Learned estimates of DFT results for real and hypothetical materials:

ML-DFT-r2SCAN run on K in Ag at 800 K finished: free energy of solute segregation to grain boundaries = -0.79 eV
ML-DFT-r2SCAN run on Pt in Al at 550 K finished: free energy of solute segregation to grain boundaries = -0.57 eV
ML-DFT-r2SCAN run on Y dissolved in Ru at 650 K finished: free energy of solute segregation to grain boundaries = -1.11 eV
ML-DFT-r2SCAN run on Te dissolved in Cu at 500 K finished: free energy of solute segregation to grain boundaries = -0.96 eV